Estimated by a model fitted to DFT

- zinc-blende GaSb, ruthenium hopping between interstitial positions, q=+1: ML-predicted r2SCAN migration barrier 0.61 eV
- WSe2 [P63/mmc], Sb migration by the interstitial mechanism, bulk 2H, charge -1: surrogate r2SCAN migration barrier 1.27 eV
- SnO [P4/nmm], Zr migration by the interstitial mechanism, tetragonal, charge +3: estimated HSE06 migration barrier 1.23 eV
- bixbyite Sc2O3, iron hopping between interstitial positions, q=+2: ML-estimated r2SCAN migration barrier 1.5 eV
- ZrO2 [P42/nmc], C migration by the vacancy mechanism, tetragonal, on O's site, paired with a vacancy of O, charge 0: surrogate r2SCAN migration barrier 1.44 eV
- ZnSe [F-43m], Si migration by the vacancy mechanism, zinc-blende, on Se's site, paired with a vacancy of Se, charge 0: ML-predicted r2SCAN migration barrier 1.81 eV
- ZrSiO4 [I41/amd], As migration by the interstitial mechanism, zircon-type, charge +1: estimated HSE06 migration barrier 0.72 eV
- hexagonal La2O3, tin hopping between interstitial positions, q=+2: surrogate r2SCAN migration barrier 1.26 eV
- ZnO [P63mc], In migration by the interstitial mechanism, wurtzite, charge +3: estimated HSE06 migration barrier 1.16 eV
- monoclinic HfO2, cobalt hopping between interstitial positions, q=+3: ML-predicted HSE06 migration barrier 3.79 eV
- rhombohedral LaAlO3, hydrogen hopping between interstitial positions, q=+1: surrogate HSE06 migration barrier 0.54 eV
- zinc-blende ZnTe, vanadium hopping between interstitial positions, q=+1: surrogate r2SCAN migration barrier 0.86 eV
- wurtzite AlN, iron hopping between interstitial positions, q=+1: estimated HSE06 migration barrier 1.3 eV
- 4H-SiC, silicon-vacancy-assisted migration of silicon-site iodine, q=+1: estimated HSE06 migration barrier 6.2 eV
- diamond-cubic C, carbon-vacancy-assisted migration of carbon-site molybdenum, q=0: estimated HSE06 migration barrier 9.31 eV
- ordered crystalline InGaZnO4, vanadium hopping between interstitial positions, q=+5: ML-estimated r2SCAN migration barrier 1.67 eV
- NiSi [Pnma], Co migration by the vacancy mechanism, orthorhombic, on Si's site, paired with a vacancy of Si: ML-r2SCAN migration barrier 1.64 eV
- diamond-cubic Ge, molybdenum hopping between interstitial positions, q=+2: surrogate r2SCAN migration barrier 0.98 eV
- diamond-cubic Si, silicon-vacancy-assisted migration of silicon-site lanthanum, q=+3: ML-predicted r2SCAN migration barrier 2.45 eV
- orthorhombic YF3, germanium hopping between interstitial positions, q=+4: estimated r2SCAN migration barrier 1.92 eV
- rutile SnO2, bromine hopping between interstitial positions, q=+1: surrogate r2SCAN migration barrier 0.49 eV
- Y2O3 [Ia-3], Mn migration by the vacancy mechanism, bixbyite, on Y's site, paired with a vacancy of Y, charge -2: ML-HSE06 migration barrier 2.64 eV
- AlAs [F-43m], Ga migration by the vacancy mechanism, zinc-blende, on As's site, paired with a vacancy of As, charge +3: ML-predicted r2SCAN migration barrier 2.2 eV
- bixbyite In2O3, aluminum hopping between interstitial positions, q=+1: estimated r2SCAN migration barrier 1.48 eV
- anatase TiO2, fluorine hopping between interstitial positions, q=-1: estimated HSE06 migration barrier 0.5 eV
- rhombohedral LiTaO3, silicon hopping between interstitial positions, q=0: estimated HSE06 migration barrier 1.01 eV
- zinc-blende CdTe, cobalt hopping between interstitial positions, q=+2: ML-estimated r2SCAN migration barrier 0.46 eV
- GaP [F-43m], Co migration by the interstitial mechanism, zinc-blende, charge +1: ML-predicted r2SCAN migration barrier 0.7 eV
- β-Ga2O3, palladium hopping between interstitial positions, q=0: ML-predicted r2SCAN migration barrier 0.33 eV
- BeO [P63mc], C migration by the interstitial mechanism, wurtzite, charge +4: surrogate r2SCAN migration barrier 2.62 eV
- Y3Al5O12 [Ia-3d], Co migration by the interstitial mechanism, garnet, charge +1: estimated HSE06 migration barrier 0.64 eV
- rutile GeO2, palladium hopping between interstitial positions, q=0: estimated r2SCAN migration barrier 0.38 eV